Values estimated by a neural network for materials that may not exist (not first-principles results)

[ML-r2SCAN+rVV10 with HSE06 band edges] AgGaS2(110) with an YSi(111) overlayer (remark: this method failed a lab check): n-SBH = 0.54 eV
[ML-r2SCAN+rVV10 with HSE06 band edges] t-HfO2(001) with a Bi3Se4(0001) overlayer (remark: this method failed a lab check): n-SBH = 2.22 eV
[ML-r2SCAN+rVV10 with HSE06 band edges] GaP(110) with an Au(111) overlayer (remark: this method failed a lab check): n-SBH = 1.34 eV
[ML-r2SCAN+rVV10 with HSE06 band edges] Fm-3m Pb(111) on I-42d ZnSnSb2(100) (remark: this method failed a lab check): n-SBH = 0.39 eV
[ML-r2SCAN+rVV10 with HSE06 band edges] TiO2(110) [P42/mnm] with a PtGe2(010) overlayer, fit 2 (remark: this method failed a lab check): n-SBH = 0.44 eV
[ML-r2SCAN+rVV10 with HSE06 band edges] Li2Se(111) with a NiGe(001) overlayer (remark: this method failed a lab check): n-SBH = 1.75 eV
[ML-r2SCAN+rVV10 with HSE06 band edges] SiC2N4(100) with a NbAs2(20-1) overlayer (remark: this method failed a lab check): n-SBH = 3.32 eV
[ML-r2SCAN+rVV10 with HSE06 band edges] SrTiO3(100) with a ZrSi2(001) overlayer (remark: this method failed a lab check): n-SBH = 0.26 eV